# ML estimates (not first-principles results)

When SiMgON glass (32.9 at.% Si, 5.8 at.% Mg, 40.4 at.% O and 20.8 at.% N) is calculated with ML-r2SCAN+rVV10 (remark: a learned potential made the glass), the formation energy is -2.24 eV/atom. We ran ML-DFT-r2SCAN on Cu₂₂Al₁₁Li₃Ba₂ in #14 and found that its plasma frequency is 3.67 eV. We ran ML-DFT-r2SCAN on Sn₃NiY₂ in #8 and found that its bulk modulus is 77 GPa. We ran ML-DFT-r2SCAN on mercury sulfide (HgS) in #216 and found that its mean linear thermal expansion at 300 K is 4.4 ppm/K. When the GaAs₀.₈₇₅Sb₀.₁₂₅–In₀.₅₆₂₅Al₀.₄₃₇₅P heterointerface (substrate: GaAs(001)) is calculated with ML-HSE06 with spin–orbit coupling (remark: this method failed a lab check), the electron barrier from the first layer into the second is 0.24 eV. We ran ML-DFT-r2SCAN on Y8RhZn2 in C2/m and found that its predicted band gap is 0.00 eV. When Ca and Br on each other's sites in CaN2Br2 in C2/m (charge: 0) is calculated with ML-DFT-r2SCAN, the energy to exchange two nearby atoms is 6.24 eV. We ran ML-DFT-HSE06 on CoSr₂K₂F₁₄ in #81 and found that its predicted band gap is 2.34 eV. We ran ML-DFT-r2SCAN on glassy Co-Fe-Ta-Cu (25 at.% Fe, 12 at.% Ta and 6 at.% Cu, balance Co) (remark: a learned potential made the glass) and found that its formation energy is 0.09 eV/atom. When gallium niobate (GaNbO₄) in #12 is calculated with ML-DFT-r2SCAN, the hole mass is 4.3 m_e. When the AlAs₀.₅P₀.₅–ZnS heterointerface (substrate: Si(001)) is calculated with ML-HSE06 with spin–orbit coupling (remark: this method failed a lab check), the hole barrier from the first layer into the second is 0.91 eV. We ran ML-DFT-r2SCAN on the Ni–Nb antisite pair in NiNb₃ in #223 (charge: 0) and found that its energy to exchange two nearby atoms is 0.71 eV.